## AgNH2TeSe3 (#29)
ML-HSE06 results
estimated band gap: 1.52 eV